Machine-learning estimates, not calculations

Q: What does ML-predicted r²SCAN+rVV10 give for a film of SrHg(110) on dirhodium phosphide (110)?
A: The separation work is 2.58 J/m².

Task: estimate the ML-predicted r²SCAN+rVV10 result for Co(0001) on Ti2N(101) (anti-rutile structure) (remark: this method has passed no lab check, and failed one on pairs that react).
Answer: ideal work of separation (W_sep) 3.31 J/m²

Q: What does ML-predicted r²SCAN+rVV10 give for a film of scandium arsenide (100) on tungsten carbide (10-11)?
A: The separation work is 3.01 J/m².

Task: estimate the ML-predicted r²SCAN+rVV10 result for a film of V2B3(010) on Sb2Te(0001).
Answer: separation work 2.23 J/m²

Q: What does ML-predicted r²SCAN+rVV10 give for a film of boron phosphide (110) on silver thiophosphate (100)?
A: The separation work is 0.66 J/m².

Q: What does ML-predicted r²SCAN+rVV10 give for a film of gold(111) on Y3Ge4(001)?
A: The separation work is 2.3 J/m².

Task: estimate the ML-predicted r²SCAN+rVV10 result for a film of magnesium fluoride (100) on chromium nitride (100).
Answer: separation work 1.2 J/m²

Task: estimate the ML-predicted r²SCAN+rVV10 result for a film of Ru5Si3(110) on Co2MnSi(110).
Answer: separation work 4.45 J/m²

Task: estimate the ML-predicted r²SCAN+rVV10 result for a film of triiron silicide (100) on BaCu4S3(010) (remark: this method failed a lab check: work of separation).
Answer: separation work 1.67 J/m²

Q: What does ML-predicted r²SCAN+rVV10 give for a film of thorium diselenide (100) on magnesium tetraboride (101)?
A: The separation work is 1.63 J/m².

Task: estimate the ML-predicted r²SCAN+rVV10 result for a film of arsenic trisulfide (010) on rubidium iodide (110).
Answer: separation work 0.23 J/m²

Task: estimate the ML-predicted r²SCAN+rVV10 result for a film of calcium carbonate (0001) on aluminum tetraoxycarbide (110).
Answer: separation work 1.58 J/m²

Q: What does ML-predicted r²SCAN+rVV10 give for a film of zirconium monotelluride (11-20) on lithium oxide (111) (remark: this method failed a lab check: work of separation)?
A: The separation work is 0.55 J/m².

Task: estimate the ML-predicted r²SCAN+rVV10 result for a film of palladium silicide (10-10) on lead(111).
Answer: separation work 1.96 J/m²

Q: What does ML-predicted r²SCAN+rVV10 give for a film of nickel disilicide (110) on antimony triiodide (10-11) (remark: this method failed a lab check: work of separation)?
A: The separation work is 0.41 J/m².

Task: estimate the ML-predicted r²SCAN+rVV10 result for a film of actinium(111) on trigonal lanthanum oxide (0001) (remark: this method failed a lab check: work of separation).
Answer: separation work 1.38 J/m²

Task: estimate the ML-predicted r²SCAN+rVV10 result for a film of zirconium silicon selenide (001) on barium molybdate (001) (remark: this method failed a lab check: work of separation).
Answer: separation work 0.31 J/m²

Task: estimate the ML-predicted r²SCAN+rVV10 result for Fd-3m YRh2(110) on P4/nmm ZrSiSe(001).
Answer: separation work 1.72 J/m²

Task: estimate the ML-predicted r²SCAN+rVV10 result for Fm-3m Fe3Al(100) on Pnma CaZrO3(010) (remark: this method failed a lab check: work of separation).
Answer: separation work 1.83 J/m²

Task: estimate the ML-predicted r²SCAN+rVV10 result for a film of titanium disilicide (111) [Fddd] on niobium(111).
Answer: separation work 4.22 J/m²

Task: estimate the ML-predicted r²SCAN+rVV10 result for the strontium molybdate (112) (scheelite structure)–silver(111) interface (remark: this method failed a lab check: a work of adhesion's change between two substrates).
Answer: ideal work of separation (W_sep) 0.59 J/m²

Task: estimate the ML-predicted r²SCAN+rVV10 result for a film of rhodium(110) on LaCuO3(11-20).
Answer: separation work 3.06 J/m²

Task: estimate the ML-predicted r²SCAN+rVV10 result for P213 RhSi(111) on Fm-3m Co2FeAl(111).
Answer: separation work 4.95 J/m²

Task: estimate the ML-predicted r²SCAN+rVV10 result for a film of calcium(100) on Nb3Se4(10-10).
Answer: separation work 1.53 J/m²